These notes report only estimates from a machine-learned model of what the named methods would give, not calculations or measurements. Some random noise has been added.

If you need the binding energy (cost of moving the two defects far apart, all species neutral) for the 1NN complex of the Be_Hf substitutional defect with Cr on the Zr sublattice in Hf0.5Zr0.5O2 in hafnia's polar orthorhombic form, with Hf and Zr in alternate (001) planes, estimated HSE06 gives 1.20 eV.
Next is the nearest-neighbour pair of one Br atom in place of a host Ge atom and one Au atom in place of a host Ge atom in Ge (Fd-3m), where estimated HSE06 puts the binding energy (separated minus paired, all defects neutral) at 1.70 eV.
The complex binding energy (sum of the two neutral formation energies minus that of the neutral pair) that estimated HSE06 assigns to the nearest-neighbour pair of a single Be atom replacing Si and Ni on a host lattice site in silicon is about 0.7 eV.
The estimated r2SCAN data give the relaxed work of separation for the interface between Ni(111) and ZrO2(001) (tetragonal zirconia structure) containing 7.7e14 atoms/cm² of Cl (remark: not checked against measurements) as 0.1 J/m2.
Note that the estimated r2SCAN+rVV10 relaxed film-substrate work of separation for Pb(111) deposited over 13.0 S atoms per square nanometre on B-ended aluminium diboride-type VB2(0001) (remark: this method has passed no lab check, and failed one on pairs that react) is 0.6 J/m2.
Note that the estimated r2SCAN relaxed work of separation (cost per unit area of detaching the film, with the impurity on the more favourable face) for an overlayer of Nb(110) on Pb-ended tetragonal perovskite-type PbTiO3(100) with Zr at a dose of 1.1e15 cm^-2 at the buried interface (remark: not checked against measurements) is 2.50 J/m².
Checked the estimated r2SCAN+rVV10 relaxed work of separation (cost per unit area of detaching the film, with the impurity on the more favourable face) for the Ni(111)/β-silicon nitride-type Si3N4(0001) interface with 2.0e14 N atoms per square centimetre (remark: this method failed its lab check) and got about 2.2 J/m².
For a system consisting of an overlayer of TiAl(101) on CaF2(111) (fluorite structure) with S at a coverage of 0.71 ML at the buried interface (remark: this method failed a lab check: a work of adhesion's change between two substrates), the estimated r2SCAN+rVV10 relaxed separation work is 0.5 J/m2.
The estimated HSE06 number for the defect-pair binding energy of Cr occupying one Sn site and a vacancy on the Sn sublattice side by side in rutile SnO2 (remark: all defects neutral) is 2.55 eV.
When a single Na interstitial added to a single SV defect in Si (Fd-3m) is treated with estimated HSE06, the capture energy (drop in energy on adding one neutral interstitial to the neutral cluster) is 2.6 eV.
If you need the dopant segregation energy for the Co_i defect sitting between the Yb (fcc) film and the Ge(110) surface (remark: an idealized interface), estimated r2SCAN gives -1.52 eV.
